Machine-learning estimates, not calculations

With ML-r²SCAN+rVV10, we obtain for Fm-3m Li2S(110) on Fd-3m ZnAl2O4(110) a work of separation (WoS) of 1.3 J m-2.
With ML-r²SCAN+rVV10, we obtain for fluorite-type NiSi2 (110) on top of rhombohedral As (0001) a work of separation (WoS) of 0.5 J m-2.
Calculations on trigonal Ti6O (0001) on top of trigonal Sb2Te (0001) with ML-r²SCAN+rVV10 yield a work of separation (WoS) of 2 J m-2.
With ML-r²SCAN+rVV10, we obtain for tetragonal W2B (001) on top of anti-ThCr2Si2-type Gd2BiO2 (001) a work of separation (WoS) of 3.8 J m-2.
Calculations on P4/mcc TaTe4(100) on P63/mmc Ti(10-10) with ML-r²SCAN+rVV10 yield a work of separation (WoS) of 2.5 J m-2.
Calculations on tetragonal TiH2 (101) on top of rhombohedral KNdTe2 (10-14) with ML-r²SCAN+rVV10 (remark: this method failed a lab check: work of separation) yield a work of separation (WoS) of 0.7 J m-2.
With ML-r²SCAN+rVV10, we obtain for B2 PrMg (100) on top of hexagonal ScB2 (11-20) a work of separation (WoS) of 2.9 J m-2.
Calculations on P213 PtAl(100) on I4/mmm Hf3Te2(001) with ML-r²SCAN+rVV10 yield a work of separation (WoS) of 0.7 J m-2.
Calculations on rhombohedral NaLuS2 (10-14) on top of tetragonal SrMoO4 (001) with ML-r²SCAN+rVV10 yield a work of separation (WoS) of 0.9 J m-2.
With ML-r²SCAN+rVV10, we obtain for cubic ZrIr3 (111) on top of monoclinic MoO2 (010) a work of separation (WoS) of 2.9 J m-2.
With ML-r²SCAN+rVV10, we obtain for spinel ZnCr2O4 (100) on top of half-Heusler LiAlSi (100) a work of separation (WoS) of 3.1 J m-2.
Calculations on monoclinic TaSb2 (10-1) on top of CsCl-type NdHg (111) with ML-r²SCAN+rVV10 yield a work of separation (WoS) of 2 J m-2.
With ML-r²SCAN+rVV10, we obtain for rock-salt KF (100) on top of triclinic CaGe2O5 (010) a work of separation (WoS) of 0.5 J m-2.
Calculations on Pm-3m SrHg(100) on R-3c Zr3O(10-11) with ML-r²SCAN+rVV10 yield a work of separation (WoS) of 2.1 J m-2.
With ML-r²SCAN+rVV10, we obtain for A15 Nb3Te (111) on top of orthorhombic Zr2Se (010) a work of separation (WoS) of 2.9 J m-2.
Calculations on hexagonal PdTe (0001) on top of tetragonal Nb5Se4 (100) with ML-r²SCAN+rVV10 yield a work of separation (WoS) of 1.2 J m-2.